Estimates from a network trained on simulations for known or invented materials (not calculations):

We ran ML-r²SCAN on CuAg<sub>2</sub>Si<sub>2</sub> (I4/mmm, No. 139) and found that its bulk modulus is 113 GPa.
We ran ML-r²SCAN on LaCu<sub>2</sub>Zn<sub>9</sub> (I4<sub>1</sub>/amd, No. 141) and found that its plasma frequency is 3.50 eV.
When AgCd<sub>2</sub>AlSe<sub>4</sub> (I-42m, No. 121) is calculated with ML-r²SCAN+rVV10 (remark: without LO-TO splitting), the highest zone-center phonon is 355 cm⁻¹.
We ran ML-r²SCAN with HSE06 band edges on a Tb substitutional on Ho (Tb<sub>Ho</sub>) in M-HoTaO<sub>4</sub> (in the growth limit that most favours this defect) (remark: further charges may be stable) and found that its formation energy with Fermi level in mid gap is -0.03 eV.
When crystalline AgZrN<sub>2</sub> on a-ZrO<sub>2</sub> is calculated with ML-r²SCAN (remark: a learned potential made the glass; this method failed a lab check), the effective work function is 4.02 eV.
When Ti4CoRh (I41md) is calculated with ML-r²SCAN, the estimated band gap is 0.00 eV.
We ran ML-r²SCAN+rVV10 on amorphous SrON (57.4 at.% Sr, 13.2 at.% O and 29.4 at.% N) (remark: a learned potential made the glass) and found that its formation energy is -1.28 eV/atom.
When the (20-1) surface of CaBiO2F (P21/m) is calculated with ML-r²SCAN, the surface energy is 0.39 J/m².
When a (010)-oriented surface of Ga<sub>2</sub>GeO<sub>5</sub> (P-1, No. 2) (from the bulk band edges) is calculated with ML-HSE06, the ionization energy is 8.70 eV.
We ran ML-HSE06 + SOC on In<sub>x</sub>Ga<sub>1−x</sub>As (x = 0.375)/Si<sub>0.625</sub>Ge<sub>0.3125</sub>Sn<sub>0.0625</sub> grown on In<sub>0.875</sub>Al<sub>0.125</sub>As(110) (remark: this method failed a lab check) and found that its hole barrier from the first layer into the second is -0.26 eV.
When an Al substitutional on Ge (Al<sub>Ge</sub>) in CdGeN<sub>2</sub> (I-42d, No. 122) is calculated with ML-HSE06 (remark: further charges may be stable), the transition level above valence band (0/-1) is 0.35 eV.
When Pm-3m KTaO3(110) on R-3m KYS2(0001) is calculated with ML-r²SCAN+rVV10 (remark: this method failed a lab check), the work of separation is 0.36 J/m².
When Sc<sub>2</sub>Pd (I4/mcm, No. 140) is calculated with ML-r²SCAN+rVV10, the shear modulus is 16.6 GPa.
We ran ML-r²SCAN+rVV10 on amorphous tantalum lanthanum tellurium oxide (La/(Ta+La+Te) = 0.39, Te/(Ta+La+Te) = 0.1) (remark: a learned potential made the glass) and found that its Young's modulus is 78 GPa.
When the (210) surface of TiCoGa4Si (P4/mmm) is calculated with ML-r²SCAN, the surface energy is 1.10 J/m².
We ran ML-HSE06 on NaDyGe<sub>6</sub>O<sub>8</sub> (Pm-3, No. 200) (remark: 4f levels left out) and found that its estimated band gap is 3.10 eV.
We ran ML-r²SCAN on Ca<sub>3</sub>Sc<sub>4</sub>O<sub>9</sub> (R3, No. 146) and found that its estimated band gap is 4.35 eV.
We ran ML-r²SCAN on a (102)-oriented surface of Hf<sub>4</sub>Zr<sub>4</sub>Cu<sub>3</sub>S<sub>4</sub>N<sub>6</sub> (P4/mmm, No. 123) and found that its surface energy is 1.24 J/m².
We ran ML-r²SCAN on Sr<sub>6</sub>YGa(BO<sub>3</sub>)<sub>6</sub> (R-3, No. 148) (for T = 300 K) and found that its isotopically pure lattice thermal conductivity is 2.20 W/(m K).
We ran ML-GGA-PBEsol on MgSeB<sub>4</sub> (Cmmm, No. 65) and found that its phonon-limited resistivity at 300 K is 17.1 μΩ cm.
We ran ML-GGA-PBEsol on TlAu<sub>3</sub>S<sub>6</sub> (Cmmm, No. 65) and found that its phonon-limited resistivity at 300 K is 63 μΩ cm.
When a neutral vacant Cu site (Vac<sub>Cu</sub>) in YCuSe<sub>2</sub> (Pnma, No. 62) (in the copper-rich limit) is calculated with ML-r²SCAN, the formation energy is 0.31 eV.
We ran ML-r²SCAN on the (104) surface of Y4O4S3 (Amm2) and found that its surface energy is 0.97 J/m².
We ran ML-r²SCAN+D3 on amorphous Se-Si (14 at.% Si, balance Se) (remark: a learned potential made the glass) and found that its estimated gap without tail states is 1.80 eV.